Machine-learning estimates, not calculations

Task: estimate the estimated r2SCAN+rVV10 result for a molybdenum(110) coating on Ta-terminated tantalum nitride (0001) (tungsten carbide structure) (remark: this method has passed no lab check, and failed one on pairs that react).
Answer: work of separation 6.48 J/m²

Task: estimate the estimated r2SCAN+rVV10 result for Cmcm BaPd(010) on Fm-3m dysprosium dihydride (111).
Answer: work of separation 0.79 J/m²

Task: estimate the estimated r2SCAN+rVV10 result for P63mc MoN(10-10) on R3m BaTiO3(11-20) (remark: this method failed a lab check: work of separation).
Answer: work of separation 2.07 J/m²

Task: estimate the estimated r2SCAN+rVV10 result for P21/c molybdenum dioxide (010) on P-3m1 MgO2H2(0001) (remark: this method failed a lab check: work of separation).
Answer: work of separation 0.81 J/m²

Q: What does estimated r2SCAN+rVV10 give for R-3m RbLuSe2(10-14) on P63/mmc copper aluminum oxide (11-20)?
A: The work of separation is 0.72 J/m².

Task: estimate the estimated r2SCAN+rVV10 result for C2/m tantalum diantimonide (10-1) on P63mc Ru7B3(10-10).
Answer: work of separation 2.75 J/m²

Task: estimate the estimated r2SCAN+rVV10 result for Fd-3m LaRu2(100) on Pnma IrGe(011).
Answer: work of separation 3.38 J/m²

Task: estimate the estimated r2SCAN+rVV10 result for I-42d CuBSe2(101) on P-3m1 Cs2PtC2(10-10).
Answer: work of separation 0.48 J/m²

Q: What does estimated r2SCAN+rVV10 give for P-31m cadmium metaarsenate (10-10) on C2/m lutetium pyrosilicate (010)?
A: The work of separation is 1.04 J/m².

Task: estimate the estimated r2SCAN+rVV10 result for P21/m Bi2In4S9(100) on Pm-3m strontium titanate (100).
Answer: work of separation 0.52 J/m²

Q: What does estimated r2SCAN+rVV10 give for Pm-3m Sc3InN(110) on P63/mmc MoTe2(0001) (remark: this method failed a lab check: work of separation)?
A: The work of separation is 1.15 J/m².

Q: What does estimated r2SCAN+rVV10 give for Cmcm Zr3AlN(001) on Cmcm vanadium monoboride (010)?
A: The work of separation is 4.13 J/m².

Task: estimate the estimated r2SCAN+rVV10 result for Pm-3m RbGeI3(110) on I-43m Li3NbO4(100).
Answer: work of separation 0.2 J/m²

Q: What does estimated r2SCAN+rVV10 give for F-43m cadmium selenide (110) on Fm-3m rubidium hexachlorotellurate (110)?
A: The work of separation is 0.19 J/m².

Q: What does estimated r2SCAN+rVV10 give for P63/mmc Pt2B(0001) on P213 PdGa(111)?
A: The work of separation is 3.23 J/m².

Task: estimate the estimated r2SCAN+rVV10 result for a CuPd(110) coating on Al-terminated Nb2AlC(0001) (211 MAX structure) (remark: this method has passed no lab check, and failed one on pairs that react).
Answer: work of separation 4.25 J/m²

Task: estimate the estimated r2SCAN+rVV10 result for Immm Li2PdO2(001) on P63mc lead iodide (0001).
Answer: work of separation 0.21 J/m²

Q: What does estimated r2SCAN+rVV10 give for Cmmm Nb5B6(010) on Fd-3m calcium pyrotantalate (100) (remark: this method failed a lab check: work of separation)?
A: The work of separation is 1.25 J/m².

Task: estimate the estimated r2SCAN+rVV10 result for Fm-3m Pd(100) on P63/mmc Pm(0001).
Answer: work of separation 4.35 J/m²

Task: estimate the estimated r2SCAN+rVV10 result for Im-3m sodium(110) on P6/mmm yttrium disilicide (10-10).
Answer: work of separation 1.05 J/m²

Q: What does estimated r2SCAN+rVV10 give for Fm-3m scandium monoselenide (100) on Pnnm platinum digermanide (110)?
A: The work of separation is 1.42 J/m².

Q: What does estimated r2SCAN+rVV10 give for Fm-3m nickel disilicide (111) on R-3m barium orthovanadate (0001) (remark: this method failed a lab check: work of separation)?
A: The work of separation is 0.38 J/m².

Task: estimate the estimated r2SCAN+rVV10 result for I4/mcm barium ditelluride (101) on Fm-3m strontium oxide (100).
Answer: work of separation 0.51 J/m²

Q: What does estimated r2SCAN+rVV10 give for P4/mmm iron platinum (101) on P-3m1 palladium ditelluride (0001)?
A: The work of separation is 1.81 J/m².

Task: estimate the estimated r2SCAN+rVV10 result for Cmcm LaRh(010) on Fm-3m iridium(111).
Answer: work of separation 3.3 J/m²

Q: What does estimated r2SCAN+rVV10 give for P42/mnm iridium oxide (100) on Pnma yttrium orthoferrite (100) (remark: this method failed a lab check: work of separation)?
A: The work of separation is 3.08 J/m².

Task: estimate the estimated r2SCAN+rVV10 result for P-1 CaGe2O5(010) on Fm-3m potassium selenide (111).
Answer: work of separation 0.43 J/m²

Task: estimate the estimated r2SCAN+rVV10 result for Bi(0001) on NaTaO3(010) (orthorhombic perovskite structure) (remark: this method failed a lab check: a work of adhesion's change between two substrates).
Answer: work of separation 0.33 J/m²

Task: estimate the estimated r2SCAN+rVV10 result for Cmcm Fe3Al2Si4(010) on Fm-3m calcium(100).
Answer: work of separation 2.01 J/m²

Task: estimate the estimated r2SCAN+rVV10 result for P3121 IrGe4(0001) on R-3 MgPSe3(0001) (remark: this method failed a lab check: work of separation).
Answer: work of separation 0.55 J/m²

Task: estimate the estimated r2SCAN+rVV10 result for Pnma dinickel germanide (100) on Pm-3m PrHg(110).
Answer: work of separation 2.57 J/m²

Task: estimate the estimated r2SCAN+rVV10 result for Cmcm Nb2B3(111) on Fd-3m LiGa(111).
Answer: work of separation 2.1 J/m²